Neural-network predictions for real and hypothetical materials.

| Formula | Functional | Vertical distance across the interface [Å] |
|---|---|---|
| Na(110) on ZrN(001) (rock salt structure) | ML-r²SCAN+rVV10 | 2.85 |